{"compound": "Al2In3Ga2P7", "space_group": "P-43m", "system": "Ga and In on each other's sites, charge: 0", "method": "ML-r²SCAN", "antisite pair formation energy (nearby sites) [eV]": -0.12}
{"compound": "Hg2SiO4", "space_group": "P4/nmm", "system": "N on O's site", "method": "ML-r2SCAN+rVV10 with HSE06 band edges", "remark": "further charges may be stable", "acceptor ionization energy (0/-1) [eV]": 1.78}
{"compound": "BaCaO2", "space_group": "Pnma", "system": "Dy at the Ca position, in the growth that favours it most", "method": "ML-r2SCAN with HSE06 band edges", "remark": "further charges may be stable", "formation energy for E_F in the middle of the band gap [eV]": -1.33}
{"compound": "SrRhAl6", "space_group": "P4/mmm", "system": "(101) slab", "method": "ML-r²SCAN", "WF [eV]": 3.24}
{"compound": "PrICl2", "space_group": "C2/m", "method": "ML-rev-vdW-DF2", "formation energy from the elements [eV/atom]": -2.12}
{"compound": "WMoSe2S2", "space_group": "P-6m2", "system": "N at the S position, in the growth that favours it most", "method": "ML-r2SCAN+rVV10 with HSE06 band edges", "remark": "further charges may be stable", "formation energy for E_F in the middle of the band gap [eV]": 1.26}
{"compound": "hexagonal Zn(0001)/hexagonal InGaO3(0001) interface, fit 2", "method": "ML-r2SCAN+rVV10", "remark": "this method failed a lab check", "work of separation [J/m^2]": 0.69}
{"compound": "LuYFe2C2", "space_group": "P-4m2", "system": "(102) slab", "method": "ML-r²SCAN", "surface energy γ [J/m^2]": 1.86}